Within ML-r²SCAN, monoclinic Sr2SiO4 [C2/c] is found to have an electron DOS mass m_de of 0.4 m0.